Estimates, from a fitted model

For each compound: ML-estimated formation energy [eV/atom]; ML-estimated Debye temperature Θ_D [K]; ML-estimated hardness [GPa]
HoBrO (R-3m): -3.30 230 2.8
CaTiCo<sub>11</sub>: -0.08 397 4.6
NbAl<sub>1.8</sub>Cu<sub>0.2</sub>: -0.41 495 8
Ti<sub>2</sub>Fe<sub>3</sub>: -0.24 463 8
Nb<sub>2</sub>W<sub>3</sub>O<sub>14</sub>: -2.40 313 5.2
CuPt3: -0.07 276 2.1
TiN<sub>0.224</sub>O<sub>0.336</sub>: -1.83 562 11
PtAs: -0.43 196 4.4
Sb<sub>2</sub>O<sub>0.6</sub>Te<sub>2.4</sub>: -0.33 168 0.8
LuS<sub>5</sub>: -0.93 202 1.8
Al5Ti6: -0.37 513 5.2
Hf<sub>2</sub>Al<sub>2</sub>O<sub>7</sub> (Fd-3m): -3.66 605 19
Li3HoF6: -3.68 433 2.4
RbWO<sub>3</sub>: -2.23 468 9
BaBi4 (I4/mmm): -0.45 116 0.79